formula  symmetry  theory  hole density of states mass [m_e]
Li2ZrCl6  R-3  ML-r²SCAN+rVV10  5.0
PbScCuSe3  Cmcm  ML-DFT (r2SCAN)  1.30
SbCl  C2/m  ML-r²SCAN+rVV10  0.93
Be3TcH7  P6_3/mmc  ML-DFT (r2SCAN)  7.7